# Surrogate-model predictions for possibly hypothetical materials (not calculations)

Crystal  Method  Remark  Separation work [J/m2]
Ni (111) bonded to Ta2C (0001)  ML-r2SCAN+rVV10  this method failed a lab check  5.60
Al (111) bonded to Y2O3 (110)  ML-r2SCAN+rVV10  this method failed a lab check  1.22
Na (110) bonded to CaWO4 (001)  ML-r2SCAN+rVV10  this method failed a lab check  0.46
Ba (110) bonded to LiGaO2 (100)  ML-r2SCAN+rVV10  this method failed a lab check  1.98
Au (111) bonded to Nb-terminated Nb2AlC (0001)  ML-r2SCAN+rVV10  this method failed a lab check  4.22
Sr (111) bonded to Nb-terminated NbB2 (0001)  ML-r2SCAN+rVV10  this method failed a lab check  2.07
Re(0001) on HfO2(001) (tetragonal zirconia structure)  ML-r2SCAN+rVV10  this method failed a lab check  1.56
Cr (110) bonded to Pb-terminated PbTiO3 (100)  ML-r2SCAN+rVV10  this method failed a lab check  1.25
W (110) bonded to ε-TaN-structured TaN (10−11)  ML-r2SCAN+rVV10  this method failed a lab check  4.24
Mo (110) bonded to V-terminated SrVO3 (001)  ML-r2SCAN+rVV10  this method failed a lab check  3.18
Tl (0001) bonded to MgTiO3 (0001)  ML-r2SCAN+rVV10  this method failed a lab check  0.59
Cu (001) bonded to SnO2 (101)  ML-r2SCAN+rVV10  this method failed a lab check  1.89
W (110) bonded to corundum-structured Ga2O3 (01−12)  ML-r2SCAN+rVV10  this method failed a lab check  2.49
Fe (110) bonded to SrF2 (110)  ML-r2SCAN+rVV10  this method failed a lab check  0.61
Sc (0001) bonded to O-terminated PdCoO2 (0001)  ML-r2SCAN+rVV10  this method failed a lab check  5.91
Ba (110) bonded to YB-terminated YB2 (11−21)  ML-r2SCAN+rVV10  this method failed a lab check  1.57
Cu (111) bonded to TiSi (210)  ML-r2SCAN+rVV10  this method failed a lab check  3.00
Cr (110) bonded to PbO (001)  ML-r2SCAN+rVV10  this method failed a lab check  0.95
Al (001) bonded to CeO2 (111)  ML-r2SCAN+rVV10  this method failed a lab check  1.83
Pb (111) bonded to V-terminated SrVO3 (001)  ML-r2SCAN+rVV10  this method failed a lab check  0.65
RuAl (110) bonded to Ni2B (112)  ML-r2SCAN+rVV10  this method failed a lab check  4.28
Pd (111) bonded to baddeleyite-structured HfO2 (−111)  ML-r2SCAN+rVV10  this method failed a lab check  1.32
Sb(0001) on MoSi2(001) (molybdenum disilicide structure)  ML-r2SCAN+rVV10  this method failed a lab check  0.98
CoAl (110) bonded to rutile-structured SiO2 (100)  ML-r2SCAN+rVV10  this method failed a lab check  0.29
Sb (0001) bonded to NbO (110)  ML-r2SCAN+rVV10  this method failed a lab check  1.79
Pd (001) bonded to MoSi-terminated Mo3Si (001)  ML-r2SCAN+rVV10  this method failed a lab check  4.55
Cd (0001) bonded to CaF2 (111)  ML-r2SCAN+rVV10  this method failed a lab check  0.32
Tl(0001) on Al2O3(01−12) (corundum structure)  ML-r2SCAN+rVV10  this method failed a lab check  0.53
Pt3Sn (111) bonded to Nb2C (01−12)  ML-r2SCAN+rVV10  this method failed a lab check  3.88
CuAu(101) on LiGaO2(010) (β-NaFeO2 structure)  ML-r2SCAN+rVV10  this method failed a lab check  1.11
Rh (111) bonded to BaO (110)  ML-r2SCAN+rVV10  this method failed a lab check  1.33
K(110) on TaN(10−11) (ε-TaN structure)  ML-r2SCAN+rVV10  this method failed a lab check  1.01